Machine-learning estimates, not calculations

Crystal; Space group; System; Method; Remark; Result
diamond; -; Fe_i defect with the Si_C substitutional defect as its nearest neighbour; ML-HSE06; -; energy lowering upon pairing, Si_C(0) + Fe_i(-1) → Si_C–Fe_i(-1) 0.77 eV
diamond cubic Si; Fd-3m; complex of a single Fe interstitial and an extra Cl atom between lattice sites at nearest-neighbour separation; ML-predicted HSE06; -; binding energy at E_F = the valence band's top 0.01 eV
YOF; R-3m; Pt_i(+1), rhombohedral; estimated HSE06; -; migration barrier 1.63 eV
4H-SiC; -; V_C vacancy beside Te replacing a C atom; ML-HSE06; shallow levels aren't counted; ε(+3/+2) above the valence band maximum 0.54 eV
β-Si3N4; P63/m; vacancy of N next to interstitial O; estimated HSE06; -; energy lowering upon pairing, v_N(+1) + O_i(0) → v_N–O_i(+1) 2.93 eV
monoclinic ZrO2; -; nearest-neighbor pair of magnesium on the zirconium site and calcium at a zirconium site; ML-HSE06; -; binding energy (positive if they attract) (Ca_Zr(-2) + Mg_Zr(-2) → Ca_Zr–Mg_Zr(-4)) -0.58 eV
alpha-Al2O3; R-3c; complex of Sn at an Al site and a H_i interstitial; ML-predicted HSE06; -; charge-neutral pair binding energy 2.77 eV
zinc-blende GaSb; F-43m; C_Ga-Ga_Sb pair; estimated HSE06; shallow levels aren't counted; ε(0/-1) referenced to the valence band edge 0.08 eV
β-Ga2O3; -; single Mn interstitial in the first coordination shell of Cl at a site normally held by O; surrogate HSE06; -; binding energy (positive if they attract) (Cl_O(+1) + Mn_i(+1) → Cl_O–Mn_i(+2)) -0.52 eV
Cu2O; Pn-3m; single O vacancy with a single Y atom replacing Cu as its nearest neighbour; ML-HSE06; -; charge-conserving binding energy for Y_Cu(+1) + v_O(0) → Y_Cu–v_O(+1) 0.36 eV
hexagonal La2O3; -; one P atom in place of a host O atom directly beside a single P atom replacing O; ML-predicted HSE06; shallow levels aren't counted; location of ε(0/-2) above the valence band edge 3.5 eV
bulk hexagonal BN; -; nearest-neighbor pair of a Li interstitial and W in place of one B atom; estimated HSE06; -; equilibrium binding energy at mid-gap 0.12 eV